The ML-estimated characteristic Debye temperature of CaCr2 (room temperature) is 330 K.
The ML-estimated Debye θ of Mn2Sb0.98Bi0.02 equals 237 K.
The standard ML-estimated Debye temperature of La2MnSi6Rh4 is 550 K.
Assume the ML-estimated Debye characteristic temperature of LuNb6Sn6 is 320 K.
Does anyone have the ML-estimated Debye temperature Θ_D of Cu2.7Ag0.3SbSe4 handy?
It's 230 K.
RT ML-estimated Debye temperature of ZnIn3Pd: 217 K